Estimates for ideal, clean interfaces

R3c BiAlO3(11-20) on P63mc CdSe(11-20) / ML-estimated r2SCAN+rVV10 / interface separation energy 0.55 J m-2
La2Si2O7(011) (P2_1/c) covered by Zr5Al3C(10-10) (P6_3/mcm) / ML-estimated r2SCAN+rVV10 (remark: this method failed a lab check: work of separation) / interface separation energy 0.98 J m-2
Ca2GeO4(010) (Pnma) covered by LiNbO2(0001) (P6_3/mmc) / ML-estimated r2SCAN+rVV10 / interface separation energy 1.51 J m-2
interface between Cd(0001) and La-terminated La2SiO5(010) / ML-estimated r2SCAN+rVV10 (remark: this method failed a lab check: a work of adhesion's change between two substrates) / work of interfacial separation per unit area 0.59 J m-2
SiO2(01-11) (P3_221) covered by NdSb(100) (Fm-3m) / ML-estimated r2SCAN+rVV10 (remark: this method failed a lab check: work of separation) / interface separation energy 1.36 J m-2
HgCdO2(100) (C2/m) covered by Pd4S(100) (P-42_1c) / ML-estimated r2SCAN+rVV10 (remark: this method failed a lab check: work of separation) / interface separation energy 1.46 J m-2
FeNi3(100) (Pm-3m) covered by BaMoO3(100) (Pm-3m) / ML-estimated r2SCAN+rVV10 / interface separation energy 3.02 J m-2
Au(001) on N-ended Ti3AlN(111) (antiperovskite structure) / ML-estimated r2SCAN+rVV10 (remark: this method has passed no lab check, and failed one on pairs that react) / work of interfacial separation per unit area 2.48 J m-2
La2O3(01-11) (P-3m1) covered by SnSb2Te4(0001) (R-3m) / ML-estimated r2SCAN+rVV10 / interface separation energy 0.42 J m-2
PrOI(001) (P4/nmm) covered by ThN(100) (Fm-3m) / ML-estimated r2SCAN+rVV10 (remark: this method failed a lab check: work of separation) / interface separation energy 0.48 J m-2
NiO(100) (Fm-3m) covered by KMnF3(100) (Pm-3m) / ML-estimated r2SCAN+rVV10 / interface separation energy 2.04 J m-2
R-3m HgIn(10-14) on F-43m GaN(110) / ML-estimated r2SCAN+rVV10 (remark: this method failed a lab check: work of separation) / interface separation energy 1.25 J m-2
MoGe2(101) (Pnma) covered by Co2FeAl(111) (Fm-3m) / ML-estimated r2SCAN+rVV10 / interface separation energy 3.85 J m-2
LaPt2(110) (Fd-3m) covered by TaN(100) (Fm-3m) / ML-estimated r2SCAN+rVV10 / interface separation energy 2.2 J m-2
MnIr(112) (P4/mmm) covered by MoSi2(101) (I4/mmm) / ML-estimated r2SCAN+rVV10 / interface separation energy 4.01 J m-2
CsN3(112) (I4/mcm) covered by ScPO4(110) (I4_1/amd) / ML-estimated r2SCAN+rVV10 / interface separation energy 0.7 J m-2
YbPd(111) (Pm-3m) covered by LuMg(110) (Pm-3m) / ML-estimated r2SCAN+rVV10 / interface separation energy 2.81 J m-2
Ba2ZnAs2(010) (Ibam) covered by CaSe(100) (Fm-3m) / ML-estimated r2SCAN+rVV10 / interface separation energy 0.44 J m-2
Zr3Al3C5(0001) (P6_3/mmc) covered by VB2(10-12) (P6/mmm) / ML-estimated r2SCAN+rVV10 / interface separation energy 3.19 J m-2
Fm-3m Ni(111) on I4/mmm SnF4(001) / ML-estimated r2SCAN+rVV10 (remark: this method failed a lab check: work of separation) / interface separation energy 0.54 J m-2
TiAlN2(001) (P4/mmm) [rock salt (100)] covered by Ti2AlN(0001) (P6_3/mmc) / ML-estimated r2SCAN+rVV10 / interface separation energy 3.2 J m-2
NaF(100) (Fm-3m) covered by Mg3BN3(10-10) (P6_3/mmc) / ML-estimated r2SCAN+rVV10 / interface separation energy 0.74 J m-2
Cu2SiSe3(010) (Cc) covered by HgF2(110) (Fm-3m) / ML-estimated r2SCAN+rVV10 / interface separation energy 1.81 J m-2
NbIr(101) (P4/mmm) covered by Fe3Si(100) (Fm-3m) / ML-estimated r2SCAN+rVV10 / interface separation energy 4.18 J m-2